Approximate values from a learned model for possibly hypothetical materials.

We ran ML-r2SCAN on Ca2Ni6P5 (space group Pmmn) and found that its formation energy is -0.8 eV/atom.
We ran ML-r2SCAN+rVV10 on Fd3̄m LuRh₂(111)/Fd3̄m Ge(111) (remark: this method failed a lab check) and found that its work of separation is 3.2 J/m².
We ran ML-r2SCAN on monoclinic S₅Bi (space group No. 12) and found that its shear modulus is 9 GPa.
We ran ML-r2SCAN on rhombohedral In₄Ba₃O₉ (space group No. 166) and found that its bulk modulus is 125 GPa.
We ran ML-PBE0 on Ba3CaLa8F32 (space group P1) and found that its electronic permittivity is 2.5.
We ran ML-r2SCAN+rVV10 on orthorhombic InRb₂AsTe (011) (space group No. 57) and found that its surface energy is 0.3 J/m2.
We ran ML-BEEF-vdW, on RPBE's structures on the (101̄0) surface plane of hexagonal tin(II) selenide (SnSe) (space group No. 194) and found that its adsorption energy of H by BEEF-vdW is 0.8 eV.
We ran ML-HSE06 on Mg3Mo2TeO12 (space group P2/c) and found that its predicted band gap is 4.1 eV.
We ran ML-r2SCAN+rVV10 on a-Al₀.₅₁B₀.₄₄Zr₀.₀₅OxNy (N/(N+O) = 0.39) (remark: a learned potential made the glass) and found that its formation energy is -2.2 eV/atom.
When a-SiO₂-MgO-Ta₂O₅-Al₂O₃ (40.5 mol% MgO, 8.1 mol% Ta₂O₅ and 7.5 mol% Al₂O₃, balance SiO₂) is calculated with an ML model of a learned potential, the density is 3.6 g/cm³.
When monoclinic ScSbSe₃ (space group No. 11) is calculated with ML-r2SCAN, the predicted band gap is 0.9 eV.
When Ni₆₅Si₃₅ metallic glass is calculated with ML-r2SCAN (remark: a learned potential made the glass; the modulus is about 15% above a fully relaxed glass's), the Young's modulus is 139 GPa.
When H solute in hcp Co at 700 K is calculated with ML-r2SCAN, the free energy of segregation to grain boundaries is -0.2 eV.
When amorphous Ta₂O₅-doped TiO₂ (20.5 mol% Ta₂O₅) is calculated with ML-r2SCAN+rVV10 (remark: a learned potential made the glass), the formation energy is -3.2 eV/atom.
When amorphous Nb52La48 oxide is calculated with ML-r2SCAN+rVV10 (remark: a learned potential made the glass), the formation energy is -3.3 eV/atom.
When orthorhombic Pa₂CrO₅N (space group No. 65) is calculated with ML-r2SCAN+U, the formation energy is -3.2 eV/atom.
We ran ML-r2SCAN on rhombohedral Ga₂MgLa₄SiO₁₂ (space group No. 148) and found that its formation energy is -3.2 eV/atom.
We ran ML-r2SCAN on trigonal ordered Ba₀.₇₅Sr₀.₂₅Mg₂F₆ (0001) (space group No. 162) (from the bulk band edges) and found that its ionization potential is 7.9 eV.
When v_Sr migration in monoclinic strontium diarsenate (Sr₂As₂O₇) (space group No. 15) (ion charge: 2, path: the easiest) is calculated with ML-r2SCAN on a learned potential's paths, the migration barrier is 1.2 eV.
When the junction between BaZr₀.₅Ti₀.₅O₃ and CaSn₀.₅Ge₀.₅O₃, coherently strained to (001)-oriented Ca₀.₅Pb₀.₅Zr₀.₅Ge₀.₅O₃ is calculated with an ML model of a dielectric-dependent hybrid+SOC (remark: this method failed a lab check), the hole barrier from the first layer into the second is 0.4 eV.
When monoclinic Ga₂Ge₂O₁₂C₂ (space group No. 15) is calculated with ML-r2SCAN+rVV10, the shear modulus is 35 GPa.
We ran ML-r2SCAN on orthorhombic PdBaGe (210) (space group No. 57) and found that its work function is 2.9 eV.
When orthorhombic TiCs₂I₅ (space group No. 47) is calculated with ML-r2SCAN+U+rVV10, the hole mass is 5 m_e.
When IrSrZn2 (space group Cmmm) is calculated with ML-r2SCAN, the predicted band gap is 0.0 eV.